R-3c Al2O3(0001) on Cmc21 BaZnF4(110) | ML-r²SCAN+rVV10 (remark: this method failed a lab check) | W$_{sep}$ 1.73 J m⁻²